1. cubic CdF2 (111) covered by TaN (10-10) (P-6m2): ML-r2SCAN+rVV10 with HSE06 band edges (remark: this method failed a lab check) n-type SBH 0.64 eV
2. cubic CaS (100) covered by bct In (001), lattice match 2: ML-r2SCAN+rVV10 with HSE06 band edges (remark: this method failed a lab check) n-type SBH 1.13 eV
3. orthorhombic Sr3Sn2O7 (100) covered by cubic TaN (100): ML-r2SCAN+rVV10 with HSE06 band edges (remark: this method failed a lab check) n-type SBH -0.20 eV
4. Pm-3m RuAl(100) on R-3m KNdTe2(0001), fit 2: ML-r2SCAN+rVV10 with HSE06 band edges (remark: this method failed a lab check; 4f levels left out) n-type SBH 0.78 eV